formula; symmetry; system; theory; remark; result
MnRu; Pm3̄m; neutral manganese vacancy (VMn), Mn-rich conditions; ML-r²SCAN; -; defect formation energy 2.9 eV
Rb3BeBr5; I4/mcm; -; ML-r2SCAN+rVV10; -; hole mass 3.2 m_e
MnRh₄Zn₂Sn; P4/mmm; (110) face; ML-r²SCAN; -; work function 4.6 eV
a-ZrO₂ with a largely disordered Ni₃Zr overlayer; -; -; ML-r²SCAN; a learned potential made the glass; unrelaxed work of separation 3.7 J/m²
MgNi₂O₃; Fm3̄m; -; ML-r²SCAN; -; shear modulus 115 GPa
Ge/In0.375Al0.4375Ga0.1875As on Si0.5Ge0.5(001); -; -; ML-HSE06 + SOC; this method failed a lab check; electron barrier from the first layer into the second 0.0 eV
Sm3ZnGa5Bi6; I4/mmm; -; ML-r²SCAN; -; bulk modulus 54 GPa
monoclinic BiVO₄ (111̄)/Pr₂O₂S (011̄1) junction; -; -; ML-r2SCAN+rVV10 with HSE06 band edges; 4f levels left out; valence offset (film less substrate) -0.8 eV
Ir (111) on a FeNi₃ (111) substrate; -; -; ML-r2SCAN+rVV10; this method failed a lab check; work of separation 5.3 J/m²
Cd0.3125Mg0.6875S0.625Te0.375/AlAs0.625Sb0.375 on CdSe0.5Te0.5(001); -; -; ML-HSE06 + SOC; this method failed a lab check; hole barrier from the first layer into the second -1.0 eV
Sc₂Cr₂W₂C₃N₃; Immm; (001) face; an ML model of the study of adsorption in HSE06 (starting from r2SCAN's structures); -; adsorption energy of H by HSE06 -0.1 eV
a-ZrO₂ with a Mo₃W overlayer; -; -; ML-r²SCAN; "a learned potential made the glass; this method failed a lab check"; effective work function 4.0 eV
C₂₂H₁₈N₄O₂S₂; P1̄; -; ML-HSE06; -; estimated band gap 3.0 eV
Al₀.₁₂₅In₀.₈₇₅P/GaAs interface, (001) orientation, at the in-plane lattice constant of InP; -; -; ML-HSE06 + SOC; this method failed a lab check; electron barrier from the first layer into the second -0.3 eV
CuS₃; P4/mmm; (211) face; ML-r2SCAN+rVV10; -; surface energy 0.3 J/m2
NbSb₄AsO₁₁; P1̄; -; ML-r2SCAN+rVV10; -; energy of formation -1.7 eV/atom
FrRaHgSb; F4̄3m; interstitial mercury (Hgᵢ); ML-HSE06; further charges may be stable; transition level above valence band (+1/0) 1.0 eV
BaMgNiF₆; Pbcn; -; ML-r2SCAN+U; -; energy of formation -3.5 eV/atom
Cmcm CaAg(001) on P-4m2 Si3Ge(210) [diamond structure (310)]; -; -; ML-r2SCAN+rVV10 with HSE06 band edges; this method failed a lab check; electron barrier 0.5 eV
Hg₀.₂₅Zn₀.₇₅S₀.₉₃₇₅Te₀.₀₆₂₅/In₀.₃₁₂₅Al₀.₆₈₇₅As₀.₅₆₂₅Sb₀.₄₃₇₅ interface, (110) orientation, at the in-plane lattice constant of InP; -; -; ML-HSE06 + SOC; this method failed a lab check; electron barrier from the first layer into the second 0.9 eV
In0.3125Al0.1875Ga0.5Sb/AlSb on InAs(001); -; -; ML-HSE06 + SOC; this method failed a lab check; electron barrier from the first layer into the second 0.3 eV
SrHf₀.₇₅Zr₀.₂₅O₃/LaScO₃ interface, (001) orientation, at the in-plane lattice constant of LSAT; -; -; an ML model of a dielectric-dependent hybrid + SOC; this method failed a lab check; electron barrier from the first layer into the second 0.5 eV
Bi₃AlSe₆; P3̄m1; -; ML-r2SCAN+rVV10; -; energy of formation -0.5 eV/atom
amorphous Si83Ta10Ti7 oxynitride with 37% N; -; -; ML-r²SCAN; a learned potential made the glass; formation energy -2.1 eV/atom
SrFeSbO₅; P1̄; -; ML-PBEsol+U; -; static permittivity 13
MgCoP₂O₇; C2; -; ML-r2SCAN+U; without LO-TO splitting; top optical phonon 1152 cm-1
Zr₂Zn₆Fe₃Pt₇; P3; -; ML-GGA-PBEsol; -; phonon-limited resistivity at 300 K 53 μΩ cm
Pt; Fm3̄m; dilute-limit Cu incorporation; ML-r²SCAN; -; heat of solution from its element -0.4 eV
RbV(HPO₃)₂; Cmc2₁; -; ML-HSE06; -; electronic permittivity 2.7
Ba5SnTe6; C2/m; F on Te's site; ML-HSE06; further charges may be stable; transition level above valence band (+1/0) 2.1 eV
Na₂CuSbS₄; I4̄; -; ML-r²SCAN; -; mean lattice thermal conductivity with one isotope of each element at 300 K by the Boltzmann equation in r2SCAN 1.0 W/(m K)
In5Sn4Bi2; C2/m; -; ML-r²SCAN; -; shear modulus 8 GPa